| crystal | space group | case | theory | remark | result |
|---|---|---|---|---|---|
| film of amorphous CaZrO$_3$ on single-layer MoS$_2$ | - | - | ML-r2SCAN with hybrid band edges | a learned potential made the glass; this method failed a lab check | conduction band offset (CBO, the insulator relative to the semiconductor) 3.23 eV |
| film of MgSc$_2$S$_4$(110) (Fd$\bar{3}$m) on PtCoO$_2$(01$\bar{1}$2) (R$\bar{3}$m) | - | - | ML-r2SCAN+rVV10 | this method failed a lab check | work of separation W$_{sep}$ 1.00 J/m² |
| Er5Si3 on AlN(10-10) | - | - | ML-r2SCAN with HSE06 band edges | this method failed a lab check; 4f levels left out | electron barrier height 2.32 eV |
| Y$_5$SnS$_4$ | I4/m, no. 87 | neutral yttrium-site vacancy, in the yttrium-rich limit | ML-r²SCAN | - | defect formation energy 1.47 eV |
| interface between TaNi$_2$Ga and GaSb(001) | - | - | ML-r2SCAN with HSE06 band edges | this method failed a lab check | electron barrier height 0.36 eV |
| interface between LaPt$_5$ and InAlAs$_2$(110) | - | - | ML-r2SCAN with HSE06 band edges | this method failed a lab check | electron barrier height 0.58 eV |
| interface between PdGa and GaN(0001) | - | - | ML-r²SCAN | - | specific interfacial energy 1.61 J/m² |
| I-4 Ni3P(110) on R-3m RbHoSe2(10-14) | - | - | ML-r2SCAN+rVV10 | this method failed a lab check | work of separation W$_{sep}$ 0.98 J/m² |
| MgTe$_{0.125}$S$_{0.875}$/Zn$_{0.75}$Cd$_{0.1875}$Mg$_{0.0625}$S$_{0.375}$Se$_{0.625}$ on Zn$_{0.875}$Cd$_{0.125}$Se(001) | - | - | ML-HSE06 + spin-orbit coupling | this method failed a lab check | conduction-band edge of the second layer above that of the first layer -0.70 eV |
| Ni3Ir5 | Cmmm | - | ML-GGA-PBEsol | - | bulk resistivity at room temperature 20.7 μΩ cm |
| SiAg$_{15}$Bi$_3$Pt$_2$S | I4mm, no. 107 | - | ML-r²SCAN | - | estimated band gap 0.00 eV |
| trirutile ZnSb$_2$O$_6$ | - | iron atom occupying an antimony lattice site | ML-HSE | further charges may be stable | (1+/0) defect level above the top of the valence band 0.07 eV |
| CsHf$_2$N$_3$ | P$\bar{3}$m1, no. 164 | neutral nitrogen-site vacancy, in the nitrogen-rich limit | ML-GGA-PBEsol | - | defect formation energy 3.46 eV |
| Ca3Mg2Al4 | C2/m | (112) surface | ML-r²SCAN | - | work function φ 3.45 eV |
| ThOS | P4/nmm | - | ML-r²SCAN | without LO-TO splitting | highest Γ-point phonon frequency 482 cm⁻¹ |
| GaSb$_{0.875}$As$_{0.125}$/Hg$_{0.3125}$Zn$_{0.6875}$Se$_{0.6875}$Te$_{0.3125}$ on In$_{0.75}$Ga$_{0.25}$As(001) | - | - | ML-HSE06 + spin-orbit coupling | this method failed a lab check | conduction-band edge of the second layer above that of the first layer -0.48 eV |